Task: estimate the ML-r2SCAN+rVV10, quasi-harmonic to first order result for AlSnTe3 (space group P-31m).
Answer: average linear CTE at 300 K (r2SCAN) 11.0 10⁻⁶/K

Q: What does ML-RPBE give for tetragonal SrCaNi₁₂As₄(111) (space group #123)?
A: The RPBE-calculated oxygen adsorption energy ΔE_O* is -0.22 eV.

Q: What does ML-r2SCAN+rVV10 give for the TiAl(101)–Ti-ended TiB₂(0001) interface (remark: this method failed a lab check)?
A: The interfacial cleavage energy is 4.39 J/m^2.

Q: What does ML-PBEsol give for SmThN2 (space group R-3m) (remark: 4f levels left out)?
A: The estimated band gap is 0.00 eV.

Task: estimate the ML model of a dielectric-dependent hybrid with spin–orbit coupling result for the β-AlIn₀.₅Ga₀.₅O₃/β-(In₀.₁₂₅Ga₀.₈₇₅)₂O₃ interface grown on β-Ga₂O₃(010) (remark: this method failed a lab check).
Answer: valence band offset Ev(first layer) − Ev(second layer) -0.01 eV

Task: estimate the ML-r2SCAN with HSE06 band edges result for P on F's site in SrZnPF (space group P4/nmm) (in the growth that favours it most) (remark: further charges may be stable).
Answer: formation energy (EF = Eg/2) 3.55 eV

Task: estimate the ML-r2SCAN result for PrTm3S6 (space group P21/m).
Answer: electron effective mass 0.67 m0

Task: estimate the ML-r2SCAN result for the Ca/c-BN(001) contact.
Answer: interface energy per unit area 2.36 J/m^2

Q: What does an ML model of a dielectric-dependent hybrid with spin–orbit coupling give for BaHf0.75Ge0.25O3/CaZrO3 on SrSn0.5Ti0.5O3(001) (remark: this method failed a lab check)?
A: The valence band offset Ev(first layer) − Ev(second layer) is 0.05 eV.

Q: What does ML-r2SCAN+rVV10 with HSE06 band edges give for monolayer SnS₂/Zr(0001) (remark: this method failed a lab check)?
A: The n-type barrier height is 1.10 eV.

Task: estimate the ML-r2SCAN+U result for monoclinic Ni₃SnO₅ (space group #11).
Answer: electron effective mass 0.33 m0

Q: What does ML-r2SCAN give for monoclinic Sc₄Mn₂Te₃S₅ (space group #12)?
A: The ε_inf is 9.4.